Fe2MgO6Y (P1, no. 1) by ML-HSE06, on the structure from r²SCAN+U → ε_inf 6.25
MgZn7Se8 (F-43m) by ML-r²SCAN and r²SCAN+rVV10 → ε_inf 6.09
CaCrGdO13V6 (P2_1, no. 4) by ML-HSE06 → ε_inf 5.83
Ag3AsSe3 (R3c, no. 161) by ML-r2SCAN → clamped-ion permittivity ε∞ computed with the r2SCAN functional 9.0
Bi4S9Sb2 (C2/c, no. 15) by ML-r²SCAN and r²SCAN+rVV10 → ε_inf 9.7
BaLaAgTe3 (Cmcm) by ML-HSE06 → ε_inf 7.31
Mg2In2S5 (P-3m1) by ML-r2SCAN → clamped-ion permittivity ε∞ computed with the r2SCAN functional 5.21
C17H15N3S2 (I4/mmm) by ML-r2SCAN → clamped-ion permittivity ε∞ computed with the r2SCAN functional 3.16
O6TiVZr (P2_12_12_1, no. 19) by ML-r2SCAN → ε_inf 6.53
AlLiO2 (R-3m, no. 166) by ML-r2SCAN → clamped-ion permittivity ε∞ computed with the r2SCAN functional 2.89
BiLa7O12 (Pa-3, no. 205) by ML-r2SCAN → clamped-ion permittivity ε∞ computed with the r2SCAN functional 4.32
HfO7SnTe2 (C2, no. 5) by ML-r2SCAN → ε_inf 4.88
B2Hf2O7Th (C2/m, no. 12) by ML-r2SCAN → clamped-ion permittivity ε∞ computed with the r2SCAN functional 5.57
Pb2ZrO4 (P42/mbc) by ML-r²SCANh → ε_inf 4.66
Cr2Nb3O12W (I4_1md, no. 109) by ML-HSE06 → ε_inf 6.40
Ga8Sb3Te17 (P4, no. 75) by ML-r2SCAN → clamped-ion permittivity ε∞ computed with the r2SCAN functional 11.5